Values estimated by a neural network for materials that may not exist (not first-principles results)

Q: What does ML-r²SCAN give for Pd14CuSb (Amm2, #38)?
A: The heat of formation with spin-orbit effects included is -0.1 eV per atom.

Task: estimate the ML-r²SCAN result for Li15Pd4 (I-43d, #220).
Answer: optical reflectivity R at 550 nm 70 %

Task: estimate the ML-r²SCAN result for Ti2PtPbO6 (P21/c, #14).
Answer: universal anisotropy 1.0

Task: estimate the ML-r2SCAN+rVV10 result for the (01-12) facet of Cs2CdCl4 (P-3c1, #165).
Answer: energy of occupied surface states above the valence band maximum 0.27 eV

Task: estimate the ML-r²SCAN result for RhTi4S8 (C2/m, #12).
Answer: single-crystal elastic constant C66 51 GPa

Task: estimate the ML-r2SCAN+rVV10 result for ScTiI3N3Cl3 (Cm, #8).
Answer: ΔE to next CB 0.1 eV

Task: estimate the ML-r²SCAN result for SrHg2Fe (Cmcm, #63).
Answer: optical reflectivity R at 450 nm 55 %

Task: estimate the ML-r2SCAN+rVV10 shifted to the HSE06 gap result for SnLa2Br2 (P-3m1).
Answer: long-wavelength birefringence 0.9

Q: What does ML-r2SCAN+rVV10 give for TcC4H6Se4 (C2/m, #12)?
A: The average elastic wave velocity vm is 1.6 km s⁻¹.

Q: What does ML-r²SCAN give for Cu2BaS3 (Cc, #9)?
A: The single-crystal elastic constant C12 is 42 GPa.

Q: What does ML-r²SCAN give for MgLiAu2 (I-4m2, #119)?
A: The imaginary dielectric function ε2 (interband only) at 3 eV is 4.2.

Task: estimate the ML-r2SCAN with HSE06 band edges result for interstitial As in YAl3As4 (Cm) (in the growth that favours it most) (remark: further charges may be stable).
Answer: formation energy in the 0 charge state with the Fermi level at the valence band maximum 1.6 eV

Task: estimate the ML-r2SCAN+rVV10 result for Ba11Ta6Se26 (P1, #1).
Answer: single-crystal elastic constant C33 62 GPa

Q: What does ML-r2SCAN+rVV10 shifted to the HSE06 gap give for SbTl2YF6 (P21/c, #14)?
A: The refractive index at 589 nm is 2.1.

Task: estimate the ML-HSE06 result for MgRh2Cl2F2 (P-43m, #215).
Answer: predicted Eg^dir 1.5 eV

Task: estimate the ML-r²SCAN result for Zr5ZnPdRu3 (Cmme, #67).
Answer: electronic DOS at the Fermi energy 0.50 per eV per atom

Task: estimate the ML-r²SCAN result for Ra2YCu3O7 (Pmmm, #47).
Answer: daylight transmission at 10 nm thickness 68 %

Q: What does ML-r²SCAN give for BaMg2Ga3 (P6/mmm)?
A: The highest plasma frequency ωp in any direction is 6.1 eV.

Q: What does ML-HSE06 give for Al3ZnB8H24 (P-1, #2)?
A: The predicted Eg^dir is 4.2 eV.

Task: estimate the ML-r2SCAN+rVV10 result for Ca2SrS3 (P-3m1, #164).
Answer: phonon free energy at 1000 K -352 meV atom⁻¹

Q: What does ML-r²SCAN give for Y2Rh5Ga2Bi (P4/mbm, #127)?
A: The unscreened free-carrier plasma energy ħω_p is 3.4 eV.

Q: What does ML-r2SCAN+rVV10 give for a hexagonal Mg(0001)/TiO2(110) (P42/mnm) stack?
A: The minimum atom–atom distance between film and substrate is 2.0 Å.

Q: What does ML-r²SCAN give for Ni3Pd4Sb (I4/mmm, #139)?
A: The volume dependence of the magnetic moment, ∂ln m/∂ln V is 1.2.

Task: estimate the ML-r²SCAN result for Al7ZnSi16Pt8 (Cmce).
Answer: energy of cohesion 5.0 eV per atom